compound	method	remark	VBO (film relative to the substrate) [eV]
PbSe(111) (Fm$\bar{3}$m) covered by SnS$_{2}$(0001) (P$\bar{3}$m1), coincidence cell 2	ML-r²SCAN+rVV10 with HSE06 band edges	-	-2.14
R-3m RbPrSe2(10-14) on F-43m GaP(110)	ML-r²SCAN+rVV10 with HSE06 band edges	4f levels left out	-0.30
R-3c NdAlO3(0001) on Cmc21 Si2N2O(110)	ML-r²SCAN+rVV10 with HSE06 band edges	4f levels left out	-1.61
BaSnO$_{3}$(100) (Pm$\bar{3}$m) covered by AlGaN$_{2}$(010) (Pmc2$_{1}$) [wurtzite (10-10)]	ML-r²SCAN+rVV10 with HSE06 band edges	-	1.09
Sc$_{2}$Te$_{3}$(001) (Fddd) covered by PbF$_{2}$(110) (Fm$\bar{3}$m)	ML-r²SCAN+rVV10 with HSE06 band edges	-	-3.69
Fm-3m NaCl(100) on Pnma SrCaGe(101)	ML-r²SCAN+rVV10 with HSE06 band edges	-	-5.23
InGaN$_{2}$(100) (Pmc2$_{1}$) [wurtzite (11-20)] covered by LaAlO$_{3}$(0001) (R$\bar{3}$c)	ML-r²SCAN+rVV10 with HSE06 band edges	-	-2.26
UN$_{2}$(110) (Fm$\bar{3}$m) covered by InGaN$_{2}$(100) (Pmc2$_{1}$) [wurtzite (11-20)]	ML-r²SCAN+rVV10 with HSE06 band edges	-	-0.11